Machine-learning estimates, not calculations

- wurtzite GaN, Ca_Ga-Y_Ga complex: estimated HSE06 complex binding energy, Ca_Ga(0) + Y_Ga(0) → Ca_Ga–Y_Ga(0) -0.01 eV
- 4H-SiC, nearest-neighbour pair of interstitial Si and the Cl-on-Si substitution: surrogate HSE06 (remark: shallow levels aren't counted) position of the +3/+2 level above the VBM 0.1 eV
- wurtzite AlN, Cl_N-Si_Al pair: surrogate HSE06 binding energy (positive if they attract) (between neutral defects) 1.54 eV
- CaF2 (space group Fm-3m), Si_Ca substitution paired with interstitial cobalt: ML-HSE06 (remark: shallow levels aren't counted) E(-1/-2) − E_VBM 8.59 eV
- β-Si3N4, complex of a Ge atom occupying a Si site and P in place of one Si atom: ML-predicted HSE06 (remark: shallow levels aren't counted) thermodynamic charge transition level (-3/-5) from the valence band 5.65 eV
- InGaZnO4 (space group P2/m), nearest-neighbour pair of the Na_In substitutional defect and Ag substituting for In, an ordered alloy: ML-HSE06 binding energy when E_F lies at the valence band's top 0.44 eV
- rutile GeO2 (space group P42/mnm), Lu occupying one Ge site as a nearest neighbour of one Y atom in place of a host Ge atom: estimated HSE06 (remark: shallow levels aren't counted) transition level above valence band (-1/-2) 1.27 eV
- In2O3 (space group Ia-3), vacancy-mediated N diffusion, bixbyite, on O's site, paired with a vacancy of O, charge -1: ML-estimated r2SCAN migration barrier 2.32 eV